All values below are estimates from a machine-learned model of what the named method would give, not calculations or measurements. Some random noise has been added.

Result for a complex of one vacancy and one Bi and one Se on adjoining lattice sites in Ge, ML-predicted HSE06 level, vacancy-dopant cluster binding energy (amount by which the neutral cluster lies below all its isolated neutral parts): about 3.9 eV.
Modelling the Li interstitial at the interface that Si(111) forms with Sn (remark: an idealized interface) with ML-predicted r2SCAN, one finds that the segregation energy is -0.8 eV.
ML-predicted r2SCAN | an extra B atom between lattice sites at the buried interface of Mo3Ge-covered Ge(110) (remark: an idealized interface) | bulk-to-interface transfer energy (dopant energy at the best interface site minus that in the semiconductor) | -2.72 eV
Q: What is the ML-predicted r2SCAN best-site segregation energy for substitutional Ge located at the Si(111)/Hf5Ge3 boundary (remark: an idealized interface)? A: 0.1 eV.
The neutral binding energy (referenced to the two isolated neutral defects, positive if pairing is favoured) that ML-predicted HSE06 assigns to an interstitial Zr atom with Ta at an interstitial site as its nearest neighbour in wurtzite AlN is about 1.95 eV.
As for one Zn atom in place of a host Be atom adjacent to one Pd atom in place of a host Be atom in BeO, the binding energy (cost of moving the two defects far apart, all species neutral) with ML-predicted HSE06 comes out at 1.6 eV.
ML-predicted HSE06 | an interstitial Zn atom and interstitial B side by side in germanium | pair dissociation energy (energy needed to split the neutral pair into isolated neutral defects) | 1.6 eV
The value we adopt for the ML-predicted r2SCAN+rVV10 work of adhesion (energy per area to part the interface into relaxed surfaces, leaving the impurity where the energy is lower) of the Mo(110)/ζ-Fe2N-type Mo2C(101) junction incorporating Cl at 0.92 monolayer coverage (remark: this method has passed no lab check, and failed one on pairs that react) is 2.3 J/m².
For reference, the ML-predicted HSE06 neutral-pair binding energy (positive when the pair is more stable than its separate neutral parts) for the Bi-on-O substitution next to H occupying one O site in θ-Al2O3 is -0.3 eV.
The ML-predicted r2SCAN+rVV10 prediction for the relaxed adhesion energy (work per area to split the interface, minimized over which surface keeps the impurity) of rock salt-type LiF(110) coated with Rh(111), with B at a coverage of 0.85 ML at the boundary (remark: this method failed a lab check: a work of adhesion's change between two substrates) is about 0.5 J/m2.
Checked the ML-predicted r2SCAN interfacial segregation energy (energy at the preferred interface site, taking the semiconductor interior as zero) for a substitutional B atom placed at the Cu (fcc)-on-Si(001) interface (remark: an idealized interface) and got -0.4 eV.
For reference, the ML-predicted HSE06 neutral-pair binding energy for vanadium on the Si sublattice paired with substitutional F on the Ge site at nearest-neighbour distance in SiGe, ordered as zinc blende (the real alloy is random) is about 2.50 eV.
Q: What is the ML-predicted r2SCAN dopant segregation energy (positive if the dopant prefers the semiconductor interior to every interface site) for the Pd_i defect at the interface of Ge(001) with an overlayer of amorphous HfO2 (remark: an idealized interface; a learned potential made the glass)? A: -0.2 eV.
The impurity-modified work of separation obtained with ML-predicted r2SCAN+rVV10 for Mg(0001) bonded to B-ended aluminium diboride-type VB2(0001) with a sheet density of 5.0e14 C atoms per cm² in between (remark: this method has passed no lab check, and failed one on pairs that react) is 2.3 J/m².
What does ML-predicted r2SCAN give for the interfacial segregation energy (energy at the preferred interface site, taking the semiconductor interior as zero) of Pd at an interstitial site at an interface site in the amorphous Al0.9Mg0.1O1.45/SiGe(001) stack (remark: an idealized interface; a learned potential made the glass)? -0.5 eV.
The ML-predicted r2SCAN prediction for the dopant segregation energy (positive if the dopant prefers the semiconductor interior to every interface site) of interstitial H at the boundary between Ge(110) and a film of Fe (remark: an idealized interface) is -1.1 eV.
We report the ML-predicted HSE06 defect-pair binding energy for Ag substituting for Zn and Ba occupying one Zn site side by side in ZnS (remark: all defects neutral) as 0.7 eV.
With ML-predicted HSE06, the binding energy for the 1NN complex of Cr at an interstitial site with the Cu interstitial in zinc-blende GaSb (remark: all defects neutral) is about 0.9 eV.
